ML-r2SCAN+rVV10 predicts that amorphous Sn77Ga13Se10 oxide (remark: a learned potential made the glass) has an energy of formation ΔE_f of -1.73 eV atom⁻¹.

ML-r2SCAN+rVV10 gives La-Ga-O glass (cation ratio La:Ga = 91:9) (remark: a learned potential made the glass) an energy of formation ΔE_f of -3.54 eV atom⁻¹.

ML-r2SCAN+rVV10 predicts that Ge-Ti-O glass (cation ratio Ge:Ti = 90:10) (remark: a learned potential made the glass) has an energy of formation ΔE_f of -1.85 eV atom⁻¹.

ML-r2SCAN+rVV10 gives silicon aluminum calcium oxide glass (Si0.78Al0.18Ca0.04O1.87) (remark: a learned potential made the glass) an energy of formation ΔE_f of -3.02 eV atom⁻¹.